# Neural-network predictions for real and hypothetical materials (not calculations)

According to ML-r²SCAN with HSE06 band edges, a vacant selenium site (Va_Se) in monoclinic Sn2Pt2SeS (P21, No. 4) (optimal growth conditions for forming the defect) (remark: further charges may be stable) has a defect formation energy with EF halfway between the VBM and CBM of 1.82 eV.

According to ML-r²SCAN+rVV10, CaF2(111) covered by CoAl(110) (remark: this method failed a lab check) has an interfacial work of separation of 0.40 J m⁻².